# Neural-network predictions for real and hypothetical materials

Compound  Theory  Remark  n-type Schottky barrier height [eV]
ZrSi₂(010) on KNdTe₂(101̄4)  ML-r2SCAN+rVV10 with HSE06 band edges  this method failed a lab check; 4f levels left out  0.4